ML-DFT-r2SCAN gives Sr2Pd4CuSi3 (P-4m2) a longitudinal wave speed cL of 4.65 km/s.
ML-r²SCAN shifted to the HSE06 gap gives OTe2Y2 (Ibam, No. 72) a direct-transition absorption onset at α = 10 × 10⁴ cm⁻¹ of 2.42 eV.
ML-r²SCAN+rVV10 with HSE06 band edges gives a film of MgO (100) on CaZrO3 (010) a barrier height for electrons going from CaZrO3 to MgO of 1.28 eV.
ML-DFT-r2SCAN predicts that FeO6RhZn3 (R3m, No. 160) has a vibrational free energy F_vib at T = 298 K of 37 meV/atom.